Estimated by a model fitted to DFT

We ran ML-predicted r2SCAN+rVV10 on the TaS2(0001) (P63/mmc)/RuO2(101) (P42/mnm) interface and found that its interfacial work of separation is 0.44 J/m2.

When the Pd16S7(110) (I-43m)/Hf3AlN(001) (Cmcm) interface is calculated with ML-predicted r2SCAN+rVV10, the interfacial work of separation is 4.05 J/m2.

When the Pt(100) (Fm-3m)/FeGa3(001) (P42/mnm) interface is calculated with ML-predicted r2SCAN+rVV10 (remark: this method failed a lab check: work of separation), the interfacial work of separation is 4.23 J/m2.

When P42/mnm RuO2(101) on Pm-3m LaZn(110) is calculated with ML-predicted r2SCAN+rVV10, the interfacial work of separation is 3.23 J/m2.

When a CuZn(110) coating on Mg-ended aluminium diboride-type MgB2(0001) is calculated with ML-predicted r2SCAN+rVV10 (remark: this method has passed no lab check, and failed one on pairs that react), the interfacial work of separation is 2.43 J/m2.

When the LaCuO3(01-12) (R-3c)/ZnTe(100) (F-43m) interface is calculated with ML-predicted r2SCAN+rVV10 (remark: this method failed a lab check: work of separation), the interfacial work of separation is 1.49 J/m2.

When I4/mmm Pt2Si(100) on I4/mmm BaO2(001) is calculated with ML-predicted r2SCAN+rVV10 (remark: this method failed a lab check: work of separation), the interfacial work of separation is 0.99 J/m2.

When the Sr2SnS4(010) (Ama2)/ThS2(011) (Pnma) interface is calculated with ML-predicted r2SCAN+rVV10, the interfacial work of separation is 0.86 J/m2.